Machine-learning estimates for possibly hypothetical materials:

compound, space group, functional, result
BaTl3SbI2Cl6, P-1, ML-r2SCAN and r2SCAN+rVV10, electronic contribution to the dielectric constant 4.39
Ba2La2GdTa3O14, P63/mmc, ML-hybrid DFT (HSE06), electronic contribution to the dielectric constant 4.00
Lu2Ge2Se7, P41212, ML-hybrid DFT (HSE06), electronic contribution to the dielectric constant 7.00
K2NiGaF7, Imma, ML-r2SCAN+U and HSE06, electronic contribution to the dielectric constant 2.06
Sr4Mg3F14, P-62m, ML-DFT (r2SCAN), electronic contribution to the dielectric constant 2.16
Ba7Na3SnBi3O5, Pc, ML-hybrid DFT (HSE06), electronic contribution to the dielectric constant 7.21
SrMg2NiF8, Cmmm, ML-hybrid DFT (HSE06), electronic contribution to the dielectric constant 2.02
SrMnCoF6, C2/c, ML-r2SCAN+U and HSE06, electronic contribution to the dielectric constant 2.14
Ba3Ir2O9, R-3c, ML-r2SCAN and HSE06, electronic contribution to the dielectric constant 4.89
NaYMgWO6, Pc, ML-hybrid DFT (HSE06), electronic contribution to the dielectric constant 3.87
CaTe, P63mc, ML-HSEsol, electronic contribution to the dielectric constant 3.96
C8H4AuO4, P2/c, ML-hybrid DFT (HSE06), electronic contribution to the dielectric constant 3.32
GaSb7S12O48, C222, ML-DFT (r2SCAN), electronic part of the relative permittivity at the r²SCAN level 3.06
Li2Sr4Hg3As6, Cmcm, ML-DFT (r2SCAN), electronic part of the relative permittivity at the r²SCAN level 12.5
BiCrO4, Pnc2, ML-hybrid DFT (HSE06), electronic contribution to the dielectric constant 7.07
VGe3N3O13F4, Cm, ML-hybrid DFT (HSE06), electronic contribution to the dielectric constant 2.66
Na3FeICl4, I4/mmm, ML-r2SCAN+U and HSE06, electronic contribution to the dielectric constant 2.90
CdBiAsSe, R3m, ML-hybrid DFT (HSE06), electronic contribution to the dielectric constant 13.2
CaZn2As2, P-3m1, ML-hybrid DFT (HSE06), electronic contribution to the dielectric constant 10.4
CaSrMgAs2, Cmc21, ML-hybrid DFT (HSE06), electronic contribution to the dielectric constant 7.55
Pb4LuNb3O13, P1, ML-DFT (r2SCAN), electronic part of the relative permittivity at the r²SCAN level 5.88
BaAgInTe2, R3m, ML-hybrid DFT (HSE06), electronic contribution to the dielectric constant 9.2
NaCaF3, Pnma, ML-DFT (r2SCAN), electronic part of the relative permittivity at the r²SCAN level 1.96
MgCrRhS4, Imma, ML-r2SCANh, electronic contribution to the dielectric constant 7.69